Neural-network predictions for possibly hypothetical materials (not first-principles results)

platinum rhodium tantalum oxide (PtRhTaO6) [P42nm]
functional: ML-r2SCAN+U
hole mass: 3.7 m_e

Ga2CF2 [R-3m], (0001) surface, from the bulk band edges
functional: ML-r2SCAN+rVV10
ionization energy: 6.92 eV

Ta2PtAl3 intermetallic [R-3m]
functional: ML-DFT-r2SCAN
shear modulus: 127 GPa

CaCd3H12N4F8 [R3m]
functional: ML-DFT-r2SCAN
mean electron mass: 0.51 m_e

potassium sodium molybdenum oxide (K3NaMo2O8) [C2/c]
functional: ML-DFT-r2SCAN
predicted band gap: 4.96 eV

HfMnIr2 intermetallic [P4/mmm]
functional: ML-DFT-r2SCAN
bulk modulus: 220 GPa

Mg4GeS6 [Cc]
functional: ML-DFT-HSE06
predicted band gap: 3.41 eV

LaAlxSc1−xO3 (x = 0.75)/KTaxNb1−xO3 (x = 0.5) on a (001) Ca0.5Pb0.5HfO3 substrate
functional: an ML model of a dielectric-dependent hybrid + SOC
remark: this method failed a lab check
electron barrier from the first layer into the second: -2.63 eV

nickel copper germanide (Ni5CuGe2) [Pbam], (1 1 0) facet
functional: ML-RPBE
adsorption energy of CO by RPBE: -1.64 eV

Mo, dilute Ga impurity
functional: ML-DFT-r2SCAN
heat of solution from its element: -0.22 eV

lithium titanium cobalt germanide (LiTiCoGe) [F-43m]
functional: ML-DFT-r2SCAN
energy of formation: -0.49 eV/atom

holmium vanadium oxide (HoVO4) [C2/c], (1 1 -1) facet, from the bulk band edges
functional: ML-DFT-r2SCAN
remark: 4f levels left out
ionization energy: 6.22 eV

Pt5SiSb [P4/mmm], (1 1 2) facet
functional: ML-DFT-r2SCAN
work function: 5.12 eV

Zr6FeIn2 intermetallic [P-62m], (0001) facet
functional: ML-DFT-r2SCAN
work function: 3.30 eV

Ca3Pt4Ga4 intermetallic [I-43m]
functional: ML-DFT-r2SCAN
plasma frequency: 2.92 eV

cesium lithium oxide (CsLiO) [P213]
functional: ML-r2SCAN+rVV10
energy of formation: -1.54 eV/atom